The following values are all machine-learning estimates of the named functional's results, rather than calculations or measurements. Some random noise has been added.

With surrogate r²SCAN, the relaxed film-substrate work of separation for an overlayer of NiAl(110) on Sc2O3(110) (bixbyite type) with 1.0e15 carbon atoms per square centimetre at the buried interface (remark: not checked against measurements) is 1.68 J m-2.
We consider La(111) in contact with TaB(111) (CrB type) across an interface containing hydrogen at 9.8 atoms per nm² (remark: not checked against measurements), for which the surrogate r²SCAN relaxed separation work is 2.44 J m-2.
For a vacancy of O next to interstitial Fe in InGaZnO4 (P2/m, an ordered alloy), the binding energy (positive if they attract) (between neutral defects) at the surrogate HSE level of theory is about 0.7 eV.
Density functional theory with surrogate r2SCAN+rVV10 puts the work of separation (relaxed, with the impurity staying on whichever surface gives the lower energy) for an overlayer of AgMg(110) on IrO2(100) (rutile type) with 1.00 ML of hydrogen at the buried interface (remark: this method has passed no lab check, and failed one on pairs that react) at 2.4 J m-2.
The value we adopt for the surrogate r²SCAN work of separation (relaxed separated slabs minus the joined interface, per unit area, with the impurity on its preferred side) of the Sr(111)/TaN-ended Ta2N(-12-11) (ε-Fe2N type) boundary decorated with an amount of magnesium equivalent to 0.57 ML (remark: not checked against measurements) is 1.4 J m-2.
Within surrogate HSE, the Eb (positive if bound) for neutral defects for Fe on Si's site next to vanadium on Si's site in diamond cubic Si (Fd-3m) comes to about 2.79 eV.
Our surrogate r2SCAN+rVV10 estimate of the relaxed interfacial work of separation for the Mo(110)/LaScO3(010) (orthorhombic perovskite type) stack with 3.1 atoms of oxygen per square nanometre between the layers (remark: this method failed a lab check: a work of adhesion's change between two substrates) is 2.0 J m-2.
For the pair dissociation energy (energy needed to split the neutral pair into isolated neutral defects) for a complex of substitutional fluorine on the Mo site and silicon occupying one Te site at nearest-neighbour separation in ML MoTe2, the surrogate HSE value is 3.3 eV.
What does surrogate r²SCAN give for the work of separation (relaxed separated slabs minus the joined interface, per unit area, with the impurity on its preferred side) of Os(0001) in contact with B-ended NbB2(0001) (aluminium diboride type) across an interface containing chlorine at 0.44 monolayer coverage (remark: not checked against measurements)? 0.07 J m-2.
Property: relaxed work of adhesion; system: the Al(111)/Si3N4(10-10) (β-silicon nitride structure) interface after the addition of fluorine at 2/3 monolayer coverage (remark: this method failed its lab check); surrogate r2SCAN+rVV10 value: about 2.7 J m-2.
Estimated interfacial segregation energy for a single platinum interstitial placed at the HfGe2-on-Si(110) interface (remark: an idealized interface) (surrogate r²SCAN): -2.4 eV.
The dopant segregation energy (positive if the dopant prefers the semiconductor interior to every interface site) obtained with surrogate r²SCAN for Nb3Ge on Si(100) with aluminum at a site normally held by Si at the interface (remark: an idealized interface) is -1.2 eV.
For Au in an interstitial position neighboring Ag in an interstitial position (Au(i)–Ag(i)) in Si-I, the complex binding energy (neutral pair from neutral constituents, positive = bound) at the surrogate HSE level of theory is 1.4 eV.
